Machine-learning estimates, not calculations

TiSi₂(010) [Fddd]/cubic TiN(100) was studied in ML-predicted r2SCAN+rVV10, where its work of separation equals 1.4 J/m^2.

I-42d AgInSe2(101) on F-43m CdSe(110) was studied in ML-predicted r2SCAN+rVV10, where its work of separation equals 0.4 J/m^2.

cubic C(110)/hexagonal GaN(112̄0) was studied in ML-predicted r2SCAN+rVV10, where its work of separation equals 2.4 J/m^2.

orthorhombic ScGe(010)/rhombohedral Th₃N₄(0001) was studied in ML-predicted r2SCAN+rVV10 (remark: this method failed a lab check: work of separation), where its work of separation equals 1.5 J/m^2.

Pnnm FeSe2(010) on Pnma ScAlO3(100) was studied in ML-predicted r2SCAN+rVV10, where its work of separation equals 1.1 J/m^2.

Within ML-predicted r2SCAN+rVV10, P63/mmc Hf2S(0001) on Cm ScAl3N4(010) [wurtzite (11-20)] (remark: this method failed a lab check: work of separation) is found to have a work of separation of 2.8 J/m^2.

I4/mcm Mo5Ge3(100) on Fm-3m Rb2SnCl6(100) was studied in ML-predicted r2SCAN+rVV10 (remark: this method failed a lab check: work of separation), where its work of separation equals 0.6 J/m^2.

Imma Zn2SnO4(010) [spinel (110)] on P-4m2 AlInAs2(100) [zincblende (110)] was studied in ML-predicted r2SCAN+rVV10, where its work of separation equals 2.4 J/m^2.

Within ML-predicted r2SCAN+rVV10, P-3m1 PtTe2(0001) on P6322 Ni3N(0001) is found to have a work of separation of 2.1 J/m^2.

Within ML-predicted r2SCAN+rVV10, P6/mmm TaB2(0001) on P63/mmc K3Bi(10-10) (remark: this method failed a lab check: work of separation) is found to have a work of separation of 0.9 J/m^2.

Within ML-predicted r2SCAN+rVV10, L12 CuAu₃(100)/cubic GaAs(100) (remark: this method failed a lab check: work of separation) is found to have a work of separation of 2 J/m^2.

Within ML-predicted r2SCAN+rVV10, rutile RuO₂(100)/hexagonal BaAgP(0001) (remark: this method failed a lab check: work of separation) is found to have a work of separation of 1.4 J/m^2.

Within ML-predicted r2SCAN+rVV10, NaTl-type LiGa(111)/hexagonal WSe₂(0001) (remark: this method failed a lab check: work of separation) is found to have a work of separation of 0.5 J/m^2.

Within ML-predicted r2SCAN+rVV10, rhombohedral Ni₃Se₂(011̄2)/orthorhombic Cu₂SnTe₃(010) is found to have a work of separation of 1.4 J/m^2.

tetragonal Cr₅B₃(101)/hexagonal Ta₂GaC(0001) was studied in ML-predicted r2SCAN+rVV10, where its work of separation equals 5.8 J/m^2.

I4/mcm Ta5Ge3(110) on Pm-3m Cu3Au(100) was studied in ML-predicted r2SCAN+rVV10, where its work of separation equals 3.8 J/m^2.

Within ML-predicted r2SCAN+rVV10, cubic TiIr₃(111)/cubic Fe₄N(111) is found to have a work of separation of 5.6 J/m^2.

cubic La(100)/C40 TaGe₂(101̄1) was studied in ML-predicted r2SCAN+rVV10, where its work of separation equals 3.1 J/m^2.

Within ML-predicted r2SCAN+rVV10, P-62m TaN(11-20) on Fm-3m HfN(100) is found to have a work of separation of 2.9 J/m^2.

Within ML-predicted r2SCAN+rVV10, cubic V₃Sb(110)/monoclinic As₂Se₃(010) (remark: this method failed a lab check: work of separation) is found to have a work of separation of 4 J/m^2.

P-62m Pd2Si(10-10) on Pm-3n Nb3Ge(111) was studied in ML-predicted r2SCAN+rVV10, where its work of separation equals 4.1 J/m^2.

Pm-3m VTc(100) on I4/mmm ZrAl3(001) was studied in ML-predicted r2SCAN+rVV10, where its work of separation equals 4.8 J/m^2.

Within ML-predicted r2SCAN+rVV10, monoclinic Co₂Al₉(011)/hexagonal MgB₂(101̄0) is found to have a work of separation of 3.6 J/m^2.

cubic YPt₃(111)/trigonal PtSe₂(0001) was studied in ML-predicted r2SCAN+rVV10, where its work of separation equals 1.4 J/m^2.